Approximate values: calculated results with some random noise added.

Within the approximate HSE approximation, the trap depth Ec − Et (2+/+) for N on O's site next to a vacancy of Y in cubic Y2O3 (Ia-3) takes the value 3.1 eV.
Property: trap depth Ec − Et (0/2−); system: Cl_O–Hᵢ in alpha-aluminum oxide (R3̄c) (remark: at or just beyond a band edge in HSE06); approximate PBE0 value: 0.38 eV.
Our approximate HSE estimate of the trap depth Ec − Et (2+/+) for Li_Zn–Fᵢ in monoclinic IGZO (P2/m, long-range-ordered alloy) (remark: Li_Zn–F_i(+2) can rearrange into a lower defect; Li_Zn–F_i can rearrange into a lower defect) is about 3.60 eV.
Property: trap depth Ec − Et (2+/+); system: Al_Ga–Oᵢ in monoclinic IGZO (P2/m, long-range-ordered alloy); approximate HSE value: about 2.66 eV.
The trap depth Ec − Et (3+/2+) that approximate HSE assigns to Sn_In–W_In in monoclinic IGZO (P2/m, long-range-ordered alloy) is about 0.65 eV.
The short answer is that the approximate HSE trap depth Ec − Et (3+/+) for Al on Si's site next to C on O's site in alpha-quartz SiO2 (P3221) (remark: Al_Si–C_O(+3) may not be converged) is 5.50 eV.
Approximate HSE puts the trap depth Ec − Et (+/−) for N_C–Si_C in 4H-silicon carbide at about 0.39 eV.
